Estimates for ideal, clean interfaces

Q: What does ML-predicted r²SCAN+rVV10 give for the CuBSe2(101)/InGaP2(112) [zincblende (110)] interface?
A: The work of separation is 1 J/m².

Q: What does ML-predicted r²SCAN+rVV10 give for C2/m Pt3Si(11-1) on C2/c SnNb2O6(100) (remark: this method failed a lab check: work of separation)?
A: The work of separation is 1.3 J/m².

Task: estimate the ML-predicted r²SCAN+rVV10 result for calcium(001)/O-terminated delafossite-type PdCoO2(0001) (remark: this method has passed no lab check, and failed one on pairs that react).
Answer: work of separation 4.9 J/m²

Task: estimate the ML-predicted r²SCAN+rVV10 result for the AlB2-type yttrium disilicide (10-10)/magnesium antimonide (0001) interface (remark: this method failed a lab check: work of separation).
Answer: work of separation 1 J/m²

Q: What does ML-predicted r²SCAN+rVV10 give for Cmcm TiSi2(010) on Fd-3m LuRh2(111)?
A: The work of separation is 4.9 J/m².

Q: What does ML-predicted r²SCAN+rVV10 give for Imm2 Cu2GeTe3(010) on P42/mnm IrO2(110)?
A: The work of separation is 1.1 J/m².

Task: estimate the ML-predicted r²SCAN+rVV10 result for the SmRh(111)/praseodymium oxyiodide (001) interface (remark: this method failed a lab check: work of separation).
Answer: work of separation 0.5 J/m²

Q: What does ML-predicted r²SCAN+rVV10 give for the NdHg(111)/tungsten disilicide (001) interface?
A: The work of separation is 2.5 J/m².

Q: What does ML-predicted r²SCAN+rVV10 give for the hexagonal cadmium selenide (11-20)/lithium hydride (100) interface?
A: The work of separation is 0.3 J/m².

Task: estimate the ML-predicted r²SCAN+rVV10 result for the palladium(100)/scandium monogermanide (001) interface.
Answer: work of separation 3.9 J/m²

Q: What does ML-predicted r²SCAN+rVV10 give for the hexagonal cobalt(0001)/tetragonal lead titanate (100) interface (remark: this method failed a lab check: work of separation)?
A: The work of separation is 1.5 J/m².

Task: estimate the ML-predicted r²SCAN+rVV10 result for zirconium(0001)/orthorhombic perovskite-type calcium titanate (100) (remark: this method failed a lab check: a work of adhesion's change between two substrates).
Answer: work of separation 2.4 J/m²